Machine-learning estimates, not calculations

Ta5Ge3(101) [I4/mcm] on a Ti3Al(0001) [P6_3/mmc] substrate by estimated r²SCAN+rVV10 → ideal work of separation 4.25 J/m²
Im-3m V(100) on P-4m2 InGaSb2(001) [zincblende (100)] by estimated r²SCAN+rVV10 (remark: this method failed a lab check: work of separation) → ideal work of separation 2.84 J/m²
P6/mmm MgB2(10-11) on Pm-3m ScRh3(110) by estimated r²SCAN+rVV10 → ideal work of separation 3.88 J/m²
Cu3Au(110) [Pm-3m] on a MnPd(001) [P4/mmm] substrate by estimated r²SCAN+rVV10 → ideal work of separation 2.99 J/m²
P42/mnm MgF2(110) on P3121 BaZnO2(10-10) by estimated r²SCAN+rVV10 → ideal work of separation 1.41 J/m²
Bi2GeTe4(0001) [R-3m] on a TiS2(0001) [P-3m1] substrate by estimated r²SCAN+rVV10 → ideal work of separation 0.27 J/m²
Fm-3m Ir(111) on Fm-3m K2PtCl6(110) by estimated r²SCAN+rVV10 (remark: this method failed a lab check: work of separation) → ideal work of separation 0.78 J/m²
I4/mmm WSi2(001) on Pnma TiB(101) by estimated r²SCAN+rVV10 → ideal work of separation 4.53 J/m²